Surrogate-model predictions

Calculations on Si_Ca bound to a nearest-neighbour Ca vacancy, q = 0 in fluorite CaF2 with ML-predicted HSE06 yield a long-range migration barrier of 1.95 eV.
Calculations on Hf migration by the interstitial mechanism in ZrSiO4 (I41/amd) (zircon-type, charge +2) with surrogate r2SCAN yield a migration barrier of 0.53 eV.
With surrogate HSE06, we obtain for the +3 state of Cl_int in Y2O3 (Ia-3) (bixbyite) a migration enthalpy of 2.24 eV.
With ML-estimated r2SCAN, we obtain for In interstitial with charge +1 in 4H-SiC a migration barrier of 2.22 eV.
Calculations on vacancy-mediated Ti_Zn (V_Zn partner) [0] in ZnS (zinc-blende) with ML-estimated r2SCAN yield a diffusion barrier of 1.49 eV.
With ML-predicted HSE06, we obtain for interstitial Mo carrying total charge +4 in In2O3 (Ia-3) (bixbyite) a migration enthalpy of 1.64 eV.
Calculations on Ag_C + V_C complex in TiC (Fm-3m) (rock-salt) with surrogate r2SCAN yield a migration barrier of 4.69 eV.
With ML-r2SCAN, we obtain for interstitial Co in charge state +2 in MgO (rock-salt) a migration barrier of 0.56 eV.
Calculations on migration of interstitial Si in YOF (R-3m) (rhombohedral, charge +4) with ML-estimated r2SCAN yield a hopping barrier for long-range diffusion of 2.09 eV.
With ML-estimated r2SCAN, we obtain for interstitial Be with charge +2 in garnet Y3Al5O12 a migration barrier of 0.84 eV.
Calculations on the Co interstitial carrying total charge +3 in ZnSe (F-43m) (zinc-blende) with estimated r2SCAN yield a rate-limiting migration barrier of 0.78 eV.
With ML-estimated r2SCAN, we obtain for strontium migration by the interstitial mechanism in AlN (P63mc) (wurtzite, charge +2) an activation energy for migration of 0.95 eV.